# Properties predicted by machine learning for known or invented materials

According to ML-r²SCAN with HSE06 band edges, N vacancy in CdZnSn2N4 [Pmn21] (in the growth that favours it most) (remark: further charges may be stable) has a formation energy at the VBM for charge state -1 of 3.04 eV. According to ML-r2SCAN meta-GGA, Sn3V23Ge3As [No. 200] has a lowest plasmon energy of 20.2 eV. At the ML-r2SCAN meta-GGA level, Rh6Pt6Mo2Ag3Mg [No. 47] shows a bulk/shear modulus ratio of 2.32. According to ML-r2SCAN meta-GGA, ZrSrTe3 [No. 188] has a dip reflectance of 25.7 %.